Q: What does ML-r²SCAN give for tetragonal Ir2Be2Sb [I4/mmm, #139]?
A: The bulk elastic modulus is 158 GPa.